Surrogate-model predictions

Formula & Method & Remark & Result \\
\hline
Ti(0001)/Mo₂N(100) interface & estimated r2SCAN+rVV10 & this method has passed no lab check, and failed one on pairs that react & separation work 4.64 J/m2 \\
FeNi₃(110)/RuAl₂(111) & estimated r2SCAN+rVV10 & this method failed a lab check: work of separation & ideal work of separation (W_sep) 3.35 J/m2 \\
Cmcm CaSO4(001) on Fm-3m PbS(111) & estimated r2SCAN+rVV10 & - & ideal work of separation (W_sep) 0.22 J/m2 \\
YbIn(100)/ZrNi₃(0001) & estimated r2SCAN+rVV10 & - & ideal work of separation (W_sep) 3 J/m2 \\
MoSi₂(101)/Cu(110) & estimated r2SCAN+rVV10 & - & ideal work of separation (W_sep) 3.35 J/m2 \\
tetragonal MoO₂(101)/Zr(101̄0) & estimated r2SCAN+rVV10 & - & ideal work of separation (W_sep) 4.35 J/m2 \\
Tl(0001)/NaTaO₃(001) interface & estimated r2SCAN+rVV10 & this method failed a lab check: a work of adhesion's change between two substrates & separation work 0.44 J/m2 \\
R-3m SrCN2(01-12) on P63mc PbI2(0001) [4H polytype] & estimated r2SCAN+rVV10 & - & ideal work of separation (W_sep) 0.26 J/m2 \\
rhombohedral Al₂O₃(011̄2)/NiTiO₃(101̄1) & estimated r2SCAN+rVV10 & - & ideal work of separation (W_sep) 1.64 J/m2 \\
InGaAs₂(001) [zincblende (100)]/BaZrO₃(100) & estimated r2SCAN+rVV10 & - & ideal work of separation (W_sep) 1.25 J/m2 \\
PrH₂(111)/SrGeTeO₆(112̄0) & estimated r2SCAN+rVV10 & this method failed a lab check: work of separation & ideal work of separation (W_sep) 2.32 J/m2 \\
Ta₂N(0001)/CaAl₄O₇(100) & estimated r2SCAN+rVV10 & this method failed a lab check: work of separation & ideal work of separation (W_sep) 2.19 J/m2 \\
Ir₂Si(001)/YIr₂(100) & estimated r2SCAN+rVV10 & - & ideal work of separation (W_sep) 4.04 J/m2 \\
Pm-3m TaIr3(100) on R-3m KLaS2(10-14) & estimated r2SCAN+rVV10 & this method failed a lab check: work of separation & ideal work of separation (W_sep) 1.67 J/m2 \\
TaS₃(102̄)/ZrTe₂(0001) & estimated r2SCAN+rVV10 & - & ideal work of separation (W_sep) 0.17 J/m2 \\
TaNi₃(010)/TiIr₃(111) & estimated r2SCAN+rVV10 & - & ideal work of separation (W_sep) 5.16 J/m2 \\